Estimates, from a fitted model

Each compound, then its ML-estimated energy of formation [eV/atom]
Na2Zr3O7: -3.33
monoclinic AgCBr2 (space group P21/c, no. 14): -0.08
LiPrF4: -4.03
K2Hg2B2Os: -0.03
Hf2Ag: -0.10
InPb: -0.04
CsFeO2 (space group Pbca): -1.78
BaW7: 0.14
Rb4HgCl3F15: -1.63
N7Mg2: 0.01
Ga5Ru2: -0.37
K3ScF6: -3.58
GdAl: -0.48
MgCd2: -0.07
sodium lutetium tetrafluoride: -3.97
Zn3SnBr8: -1.02